Surrogate-model predictions

Compound	Symmetry	System	Theory	Result
monoclinic HfO2	P21/c	first-neighbour pair formed by K at an interstitial site and Na occupying one Hf site	ML-HSE06	stabilization energy of the pair in Na_Hf(-1) + K_i(+1) → Na_Hf–K_i(0) 1.04 eV
4H-SiC	-	La_Si–V_Si pair, q = -1	ML-predicted r2SCAN	activation energy for migration 4.47 eV
Si	Fd-3m	Ga_Si with a neighbouring V_Si in the -2 charge state, diamond-cubic	ML-predicted HSE06	activation energy for migration 1.28 eV
α-Al2O3	-	substitutional Sb on the Al site paired with a single Cu interstitial at nearest-neighbour distance	ML-predicted HSE06	pair binding energy for a Fermi level at mid-gap -0.43 eV